Machine-learning estimates

Task: estimate the ML-r²SCAN+U result for rhombohedral CaVF$_{6}$ (space group No. 148).
Answer: shear modulus 14.4 GPa

Q: What does ML-HSE06 with spin–orbit coupling give for the AlSb$_{0.1875}$As$_{0.8125}$/Ge$_{0.28125}$Si$_{0.71875}$ interface, strained to In$_{0.05}$Ga$_{0.95}$As (001) (remark: this method failed a lab check)?
A: The hole barrier from the first layer into the second is -0.31 eV.

Task: estimate the ML-r²SCAN result for amorphous silicon titanium tantalum oxynitride (Ti/(Si+Ti+Ta) = 0.34, Ta/(Si+Ti+Ta) = 0.1, N/(N+O) = 0.14) (remark: a learned potential made the glass).
Answer: formation energy -2.65 eV/atom

Q: What does ML-r²SCAN give for neutral V$_{Au}$ in monoclinic Au$_{3}$P$_{11}$ (space group No. 8) (Au-rich regime)?
A: The defect formation energy is 0.66 eV.

Q: What does ML-r²SCAN+rVV10 with HSE06 band edges give for Fm-3m KF(100) on R-3m BaGeF6(10-10)?
A: The valence offset (film less substrate) is 2.00 eV.

Task: estimate the ML-r²SCAN+rVV10 result for CuZn(110) bonded to B-terminated aluminium diboride-structured HfB$_{2}$(0001) (remark: this method failed a lab check).
Answer: work of separation 3.66 J/m²

Q: What does ML-r²SCAN+rVV10 with HSE06 band edges give for AlTaO$_{4}$(001) on top of Mg$_{3}$Nb$_{6}$O$_{11}$(10$\bar{1}$0)?
A: The valence offset (film less substrate) is -3.86 eV.

Task: estimate the ML-r²SCAN+rVV10 with HSE06 band edges result for Ti$_{2}$AlN(0001) deposited on MgSe$_{2}$(100) (remark: this method failed a lab check).
Answer: electron barrier 1.42 eV

Task: estimate the ML-r²SCAN result for amorphous Y$_{0.44}$Mg$_{0.43}$Ti$_{0.13}$O$_{1.35}$ (remark: a learned potential made the glass).
Answer: predicted gap with tail states 3.50 eV

Q: What does ML-r²SCAN give for Al6ON3 (space group P1)?
A: The energy of formation is -1.37 eV per atom.

Q: What does ML-r²SCAN+rVV10 give for amorphous La$_{0.52}$Al$_{0.48}$O$_{1.5}$ (remark: a learned potential made the glass)?
A: The density is 5.02 g/cm³.

Task: estimate the ML-r²SCAN result for a Ti$_{3}$Mn gate on ZrO$_{2}$ (remark: a learned potential made the glass).
Answer: unrelaxed work of separation 4.31 J/m²